Surrogate-model predictions

Q: What does ML-estimated HSE give for the carbon–tin complex (CSi–SnSi) in β-silicon nitride?
A: The Eb (> 0 is attractive) for neutral pair from neutral constituents is 0.45 eV.

Q: What does ML-estimated HSE give for Ba on Ga's site next to interstitial Co in beta-Ga2O3 (C2/m)?
A: The Eb (> 0 is attractive) for (Ba_Ga-Coᵢ) (q = +3) from Ba_Ga (q = +1) + Coᵢ (q = +2) is -0.35 eV.

Task: estimate the estimated HSE result for the carbon–chlorine complex (CSb–ClSb) in zinc-blende gallium antimonide.
Answer: Eb (> 0 is attractive) for (C_Sb-Cl_Sb) (q = -1) from C_Sb (q = -1) + Cl_Sb (q = 0) 0.18 eV

Q: What does ML-predicted HSE give for the carbon–lithium complex (C_Ga–Liᵢ) in wurtzite gallium nitride (P6₃mc, #186)?
A: The Eb (> 0 is attractive) for n-type limit, EF = Ec is 0.95 eV.

Task: estimate the ML-HSE result for B on Hf's site next to interstitial N in monoclinic HfO2 (P21/c).
Answer: Eb (> 0 is attractive) for Fermi level at the host's own trapped hole's level 2.84 eV

Task: estimate the ML-predicted HSE result for F on O's site next to interstitial O in monoclinic ZrO2 (P21/c).
Answer: Eb (> 0 is attractive) for (F_O-Oᵢ) (q = +2) from F_O (q = +1) + Oᵢ (q = +1) -0.15 eV

Task: estimate the estimated HSE result for the sodium–hydrogen complex (Na_Si–Hᵢ) in alpha-quartz silica.
Answer: Eb (> 0 is attractive) for (Na_Si-Hᵢ) (q = +2) from Na_Si (q = +1) + Hᵢ (q = +1) 1.08 eV

Q: What does ML-HSE give for the rhenium–selenium complex (ReLa–SeO) in A-type lanthanum oxide?
A: The Eb (> 0 is attractive) for (Re_La-Se_O) (q = 0) from Re_La (q = 0) + Se_O (q = 0) is 1.2 eV.

Q: What does ML-estimated HSE give for the carbon–sodium complex (CO–NaIn) in bixbyite indium oxide (Ia-3, #206)?
A: The Eb (> 0 is attractive) for (C_O-Na_In) (q = +2) from C_O (q = +4) + Na_In (q = -2) is 3.82 eV.

Task: estimate the ML-HSE result for the carbon–chromium complex (C_As–Crᵢ) in zinc-blende gallium arsenide (F-43m, #216).
Answer: Eb (> 0 is attractive) for (C_As-Crᵢ) (q = -1) from C_As (q = -1) + Crᵢ (q = 0) 0.2 eV

Q: What does surrogate HSE give for the molybdenum–nitrogen complex (MoZn–NSe) in zinc-blende ZnSe?
A: The Eb (> 0 is attractive) for (Mo_Zn-N_Se) (q = 0) from Mo_Zn (q = +1) + N_Se (q = -1) is 0.86 eV.

Q: What does estimated HSE give for the zinc–germanium complex (Zn_Ge–Geᵢ) in germanium-I?
A: The Eb (> 0 is attractive) for neutral pair from neutral constituents is 2.76 eV.

Task: estimate the ML-HSE result for interstitial Cu next to interstitial Na in α-Al2O3 (R-3c).
Answer: Eb (> 0 is attractive) for n-type limit, EF = Ec 0.77 eV

Task: estimate the estimated HSE result for the germanium–carbon complex (Ge_Cd–Cᵢ) in sphalerite-type cadmium telluride.
Answer: Eb (> 0 is attractive) for neutral pair from neutral constituents 0.82 eV

Q: What does ML-predicted HSE give for the niobium–tin complex (NbTi–SnTi) in rutile titanium dioxide (P4₂/mnm, #136)?
A: The Eb (> 0 is attractive) for (Nb_Ti-Sn_Ti) (q = +1) from Nb_Ti (q = +1) + Sn_Ti (q = 0) is -0.06 eV.

Task: estimate the estimated HSE result for the boron–scandium complex (BSi–ScSi) in c-silicon.
Answer: Eb (> 0 is attractive) for neutral pair from neutral constituents 0.89 eV